Machine-learning estimates, not calculations

Task: estimate the surrogate r²SCAN+rVV10 result for P4/nmm PaAs2(001) on P63/mmc Ti3AlC2(0001).
Answer: work of separation W_sep 3.1 J/m^2

Q: What does surrogate r²SCAN+rVV10 give for a film of hexagonal WSe₂(0001) on trigonal ZrSe₂(0001)?
A: The work of separation W_sep is 0.31 J/m^2.

Task: estimate the surrogate r²SCAN+rVV10 result for a film of trigonal TiSe₂(0001) on trigonal Hf₂N₂S(0001) (remark: this method failed a lab check: work of separation).
Answer: work of separation W_sep 0.74 J/m^2

Task: estimate the surrogate r²SCAN+rVV10 result for a film of cubic Ir(100) on rhombohedral KErS₂(10-14) (remark: this method failed a lab check: work of separation).
Answer: work of separation W_sep 1.65 J/m^2

Task: estimate the surrogate r²SCAN+rVV10 result for a film of D022 NbGa₃(112) on loellingite FeAs₂(010) (remark: this method failed a lab check: work of separation).
Answer: work of separation W_sep 1.93 J/m^2

Task: estimate the surrogate r²SCAN+rVV10 result for I4/mmm Gd2BiO2(103) on P63/mmc Ti2AlN(0001).
Answer: work of separation W_sep 3.05 J/m^2

Task: estimate the surrogate r²SCAN+rVV10 result for a film of hexagonal MnAs(10-10) on tetragonal Pd₄Se(001).
Answer: work of separation W_sep 2.54 J/m^2

Task: estimate the surrogate r²SCAN+rVV10 result for a film of rhombohedral Ti₂O₃(11-20) on CsCl-type TmTl(111).
Answer: work of separation W_sep 2.13 J/m^2

Task: estimate the surrogate r²SCAN+rVV10 result for I4/mmm In(110) on P4/nmm NaMgAs(001) (remark: this method failed a lab check: work of separation).
Answer: work of separation W_sep 0.51 J/m^2

Q: What does surrogate r²SCAN+rVV10 give for the Co2Si-structured Ni₂Si(101)/Be(0001) interface (remark: this method has passed no lab check, and failed one on pairs that react)?
A: The work of separation W_sep is 3.38 J/m^2.

Task: estimate the surrogate r²SCAN+rVV10 result for a film of TiSi2-type RuAl₂(001) on orthorhombic Sr₂PdO₃(001).
Answer: work of separation W_sep 0.95 J/m^2

Task: estimate the surrogate r²SCAN+rVV10 result for a film of fcc Pt(100) on cubic InP(111)A (remark: this method failed a lab check: work of separation).
Answer: work of separation W_sep 3.27 J/m^2